{"compound": "(0001)-oriented MgSe₂O₆Cl₂ surface", "space_group": "P3̄", "method": "ML-r²SCAN+rVV10", "VBM depth below vacuum [eV]": 8.29}
{"compound": "(131)-oriented TaS₂I₂ surface", "space_group": "C2", "method": "ML-r²SCAN+rVV10", "VBM depth below vacuum [eV]": 5.59}
{"compound": "(001)-oriented Ho₂BaO₄ surface", "space_group": "Pnma", "method": "ML-r²SCAN+rVV10", "remark": "4f levels left out", "VBM depth below vacuum [eV]": 4.89}
{"compound": "(110)-oriented CoSe surface", "space_group": "F4̄3m", "method": "ML-DFT (r2SCAN)", "VBM depth below vacuum [eV]": 5.49}